Learned estimates of DFT results for materials that may not exist

## Rh4Hf3Ir [P21212]
ML-r2SCAN results
reflectivity (650 nm): 54.0 %

## RhRuTaV [Pmmm]
ML-r2SCAN results
reflectivity (650 nm): 58.0 %

## Sr5Al5Ag [P-6m2]
ML-r2SCAN results
reflectivity (650 nm): 55.7 %

## ordered Ba0.1Sr0.4Ca0.5 [P4/mmm]
ML-r2SCAN results
reflectivity (650 nm): 72.7 %

## La12HIr4C [P21/c]
ML-r2SCAN results
reflectivity (650 nm): 53.2 %

## ScNiZn2 [Cmcm]
ML-r2SCAN results
reflectivity (650 nm): 55.7 %

## CuMgLa2Ba [P4/mmm]
ML-r2SCAN results
reflectivity (650 nm): 61.5 %

## FeCuIrSc [F-43m]
ML-r2SCAN results
reflectivity (650 nm): 58.1 %

## Pd8Ga2Al3 [C2/m]
ML-r2SCAN results
reflectivity (650 nm): 62.5 %

## Mo7Co [P4/mmm]
ML-r2SCAN results
reflectivity (650 nm): 63.4 %

## Au14Ni14Ga7Hf [Cmmm]
ML-r2SCAN results
reflectivity (650 nm): 60.9 %

## Au3ZnCu8 [R3m]
ML-r2SCAN results
reflectivity (650 nm): 72.4 %